orthorhombic In3Pd (Pnma, orthorhombic), (102) slab
functional: ML-r²SCAN
average surface stress (f_xx + f_yy)/2 (positive in tension): 0.89 N/m

orthorhombic AlZn11Y (Imm2, orthorhombic)
functional: ML-r²SCAN
density of states at the Fermi level: 0.208 per eV per atom